# Surrogate-model predictions for possibly hypothetical materials (not simulated directly)

With ML-r2SCAN+rVV10 with HSE06 band edges, we obtain for Sr2SnS4 (010) on AlGaAs2 (100) [zincblende (110)] a valence band offset of Sr2SnS4 with respect to AlGaAs2 of -1.62 eV. Calculations on a neutral Rh-site vacancy (VRh) in LaRhAl4Ge2 (P4/mmm) (Rh-rich) with ML-r²SCAN yield an E_f of 3.92 eV. Calculations on a-Si36As21Te43 with ML-r2SCAN+rVV10 (remark: a learned potential made the glass) yield a mass density of 4.31 g/cm³. With an ML model of the study of a defect (r2SCAN, against HSE06's band edges), we obtain for the Zn interstitial (Zn_i) in tetragonal lutetium pyrogermanate (remark: further charges may be stable) a ΔEf of the defect at midgap under optimal growth conditions for its formation of 1.44 eV. Calculations on BaO2 (001) deposited on trigonal SiO2 (10-11), fit 2 with ML-r2SCAN+rVV10 (remark: this method failed a lab check) yield a work of separation W_sep of 1.64 J m-2. Calculations on BaSn2O3 (C2) with ML-r²SCAN yield a total (electronic + ionic) dielectric constant of 13.5. With ML-r2SCAN+U, we obtain for Sc2PtO4 (C2/m) an estimated band gap of 1.39 eV. With ML-r2SCAN+rVV10 with HSE06 band edges, we obtain for the Ti3Al (10-10)/BeO (10-10) interface (remark: this method failed a lab check) an Ec − EF at the interface of 4.47 eV. Calculations on the (112) titanium diboride surface (I41/amd) with ML-r²SCAN yield a work function φ of 4.52 eV. With ML-r2SCAN+rVV10, we obtain for the Mo (110)/OsB2 (110) interface (remark: this method failed a lab check) a work of separation W_sep of 5.01 J m-2. Calculations on the (001) surface of CaLaSe2 (P4/mmm) with ML-r²SCAN yield a surface formation energy of 0.57 J m-2. Calculations on SrLaAsSe (C2/m) (at 300 K) with ML-r2SCAN+rVV10 yield a monoisotopic lattice thermal conductivity of 7.5 W/mK. With ML-r²SCAN, we obtain for Ca3Ti2O6 (P-1) a high-frequency dielectric constant ε∞ of 5.25. Calculations on MgTi10Be7Cu4 (P-6m2) with ML-r²SCAN yield an intrinsic resistivity at 300 K of 85 μΩ-cm. Calculations on amorphous 41.8Ta2O5–58.2ZrO2 (mol%) with ML-r²SCAN (remark: a learned potential made the glass) yield a DC dielectric constant of 20.6. Calculations on PtIr2Sn6 (Immm) with ML-r²SCAN yield a modulus of elasticity in shear of 35.4 GPa.